(3 1 -1) CaTi2O5 surface [C2/m], from the bulk band edges / ML-hybrid DFT (HSE06) / valence band maximum below the vacuum level: 7.36 eV
(11-24) SrO surface [P63/mmc], from the bulk band edges / ML-hybrid DFT (HSE06) / valence band maximum below the vacuum level: 4.15 eV
(1 0 1) RbScGeS4 surface [P21], from the bulk band edges / ML-r²SCAN+rVV10 / valence band maximum below the vacuum level: 5.67 eV
(0 1 0) YAgSeO surface [P-1], from the bulk band edges / ML-DFT (r2SCAN) / valence band maximum below the vacuum level: 5.43 eV